BaGaAlS4 [Fddd] / ML-hybrid DFT (HSE06) / high-frequency dielectric constant ε∞ 4.25
Li2YAg3Cl8 [Pnma] / ML-r2SCAN and r2SCAN+rVV10 / high-frequency dielectric constant ε∞ 3.32